A fitted model's guesses:

| formula | symmetry | theory | result |
|---|---|---|---|
| cubic AgBr (100)/orthorhombic YF3 (101) interface | - | ML-r2SCAN+rVV10 with HSE06 band edges | valence offset (film less substrate) 4.92 eV |
| BaGe7P12 | R-3 | ML-r2SCAN+rVV10, quasi-harmonic to first order | mean linear thermal expansion at 300 K by r2SCAN 8.1 10⁻⁶/K |